Estimated by a model fitted to DFT

According to estimated r²SCAN+rVV10, cubic AgBr(110) on top of tetragonal ZnSiAs<sub>2</sub>(101) has an interfacial work of separation of 0.77 J/m2.
At the estimated r²SCAN+rVV10 level, R3m ZrCl2(0001) on P21/c SrBiO3(011) shows an interfacial work of separation of 0.2 J/m2.
At the estimated r²SCAN+rVV10 level, cubic Si(100) on top of perovskite CaSnO<sub>3</sub>(010) shows an interfacial work of separation of 1.97 J/m2.
At the estimated r²SCAN+rVV10 level, B2 VTc(110) on top of cubic CaSe(100) (remark: this method failed a lab check: work of separation) shows an interfacial work of separation of 1.31 J/m2.
According to estimated r²SCAN+rVV10, P63/mcm Ti5Si3(0001) on P63/mmc Tc(0001) has an interfacial work of separation of 4.95 J/m2.
At the estimated r²SCAN+rVV10 level, C2/m Sr2Ru3O10(10-1) on P4/mmm MnPt(001) shows an interfacial work of separation of 4.55 J/m2.
According to estimated r²SCAN+rVV10, I41/amd WB(001) on P63/mmc C(0001) has an interfacial work of separation of 0.49 J/m2.
According to estimated r²SCAN+rVV10, I4/mmm TaNi2(001) on Pm-3m CsHgF3(100) (remark: this method failed a lab check: work of separation) has an interfacial work of separation of 2.7 J/m2.
At the estimated r²SCAN+rVV10 level, I4/mmm Ba2PbO4(110) on P6/mmm Li3N(10-10) shows an interfacial work of separation of 1.27 J/m2.
According to estimated r²SCAN+rVV10, cubic LaPb<sub>3</sub>(100) on top of orthorhombic CaTi<sub>2</sub>O<sub>4</sub>(001) has an interfacial work of separation of 1.2 J/m2.
At the estimated r²SCAN+rVV10 level, CuAu(101) on Nb-ended NbB2(0001) (aluminium diboride structure) (remark: this method has passed no lab check, and failed one on pairs that react) shows an interfacial work of separation of 4.02 J/m2.
At the estimated r²SCAN+rVV10 level, orthorhombic NiGe(011) on top of orthorhombic Ni<sub>3</sub>B(001) shows an interfacial work of separation of 4.3 J/m2.
At the estimated r²SCAN+rVV10 level, cubic ScSb(100) on top of rhombohedral RbSmS<sub>2</sub>(0001) (remark: this method failed a lab check: work of separation) shows an interfacial work of separation of 0.24 J/m2.
At the estimated r²SCAN+rVV10 level, Pm-3m NbO(100) on Pm-3n Mo3Si(100) shows an interfacial work of separation of 4.28 J/m2.
According to estimated r²SCAN+rVV10, hcp Er(0001) on top of orthorhombic ZnGeN<sub>2</sub>(100) (remark: this method failed a lab check: work of separation) has an interfacial work of separation of 3.43 J/m2.
At the estimated r²SCAN+rVV10 level, cubic ScAl<sub>3</sub>(110) on top of rhombohedral RbTmS<sub>2</sub>(0001) (remark: this method failed a lab check: work of separation) shows an interfacial work of separation of 0.28 J/m2.